Rough figures, taken from calculations and perturbed at random.

The approximate DFT-r2SCAN migration barrier for 3D percolation for Mn_{i} migration in 3C-carborundum (#216, +2 charge state, unpaired electrons: 5) is about 3.2 eV.
Approximate DFT-HSE06 predicts the energy barrier for migration within the (1 0 0) plane for migration of the F_{O}–V_{O} pair in monoclinic hafnium(IV) oxide (#14, +3 charge state) (remark: The guest and the vacancy have formal charges of one sign, so they may repel, and be kept together only by the definition) to be 1.36 eV.
At the approximate DFT-r2SCAN level, the energy barrier for migration within the (0 0 1) plane for Ga migration by the interstitial mechanism in BN (P63/mmc, hexagonal, charge +1) is about 0.56 eV.
Within the approximate DFT-r2SCAN approximation, the energy barrier for migration within the (0 0 1) plane for Sn migration by the interstitial mechanism in GeO2 (P42/mnm, rutile, charge +2) (remark: r2SCAN's barrier changed by -0.31 eV from the smaller supercell to the larger, so it may not be converged in the cell's size; In r2SCAN, at the highest saddle, a mostly filled level lies 0.25 eV above the host's conduction edge, so with that method's gap the defect may not hold this charge there) takes the value 3.1 eV.
Modelling Na_{i} migration in zinc-blende gallium monoarsenide (#216, +1 charge state) with approximate DFT-HSE06, one finds that the migration barrier for 3D percolation is about 1.16 eV.
For migration of the Re_{Ag}–V_{Ag} pair in fcc metallic silver (#225) (remark: The lowest form has the vacancy as far from the guest as the definition allows, so they may repel, and be kept together only by the definition), the migration barrier for 3D percolation at the approximate DFT-r2SCAN level of theory is about 1.53 eV.
In the case of Ti migration by the interstitial mechanism in Si (Fd-3m, diamond-cubic, charge +1, unpaired electrons: 3), the migration barrier for 3D percolation from approximate DFT-r2SCAN is 2.5 eV.
With exchange and correlation described by approximate DFT-HSE06, the migration barrier for 3D percolation for N_{i} migration in bixbyite yttrium sesquioxide (#206, -3 charge state) (remark: In r2SCAN a form with the displaced host atom further from the guest, or the host further rearranged, lies up to 0.3 eV below the lowest compact form) is 1.93 eV.
The approximate DFT-r2SCAN result for the migration barrier for 3D percolation of Mg_{i} migration in bixbyite yttrium sesquioxide (#206, +2 charge state) is 0.94 eV.
Going by approximate DFT-r2SCAN, the migration barrier Em in the [0 0 1] direction for Cl_{i} migration in α-quartz germanium(IV) oxide (#152, +1 charge state) should be 1.1 eV.
The migration barrier for 3D percolation obtained with approximate DFT-r2SCAN for Br_{i} migration in tetragonal strontium titanium trioxide (#140, -1 charge state) (remark: r2SCAN's barrier changed by +0.34 eV from the smaller supercell to the larger, so it may not be converged in the cell's size) is 2.25 eV.
With the approximate DFT-r2SCAN functional, the migration barrier for 3D percolation for Fe migration by the interstitial mechanism in InP (F-43m, zinc-blende, charge +2, unpaired electrons: 4) works out to about 0.77 eV.
The value we adopt for the approximate DFT-r2SCAN migration barrier Em in the [0 1 0] direction of migration of the C_{O}–V_{O} pair in monoclinic hafnium(IV) oxide (#14, neutral) is about 2.7 eV.
